Predictions of a model fitted to DFT for materials that may not exist

ML-r2SCAN+rVV10 predicts that bilayer LuTe3 (remark: this method failed a lab check) has a work of adhesion of 0.391 J m-2.
ML-r2SCAN+rVV10 gives bilayer PbP (remark: this method failed a lab check) a work of adhesion of 0.377 J m-2.
ML-r2SCAN+rVV10 predicts that bilayer Sb3S4 (remark: this method failed a lab check) has a work of adhesion of 0.333 J m-2.
ML-r2SCAN+rVV10 gives bilayer ThNi2S2 (remark: this method failed a lab check) a work of adhesion of 0.413 J m-2.
ML-r2SCAN+rVV10 predicts that bilayer MgB2Se6 (remark: this method failed a lab check) has a work of adhesion of 0.264 J m-2.
ML-r2SCAN+rVV10 predicts that bilayer YTe2S (remark: this method failed a lab check) has a work of adhesion of 0.390 J m-2.
ML-r2SCAN+rVV10 predicts that bilayer TaOsTe4 (remark: this method failed a lab check) has a work of adhesion of 0.364 J m-2.
ML-r2SCAN+rVV10 gives bilayer ZrAg2Cl6 (remark: this method failed a lab check) a work of adhesion of 0.234 J m-2.
ML-r2SCAN+rVV10 predicts that bilayer CrP2S7 (remark: this method failed a lab check) has a work of adhesion of 0.222 J m-2.
ML-r2SCAN+rVV10 predicts that bilayer YAlI (remark: this method failed a lab check) has a work of adhesion of 0.246 J m-2.
ML-r2SCAN+rVV10 predicts that bilayer Pd3Pb2Te2 (remark: this method failed a lab check) has a work of adhesion of 0.572 J m-2.
ML-r2SCAN+rVV10 gives bilayer ThSe3 (remark: this method failed a lab check) a work of adhesion of 0.277 J m-2.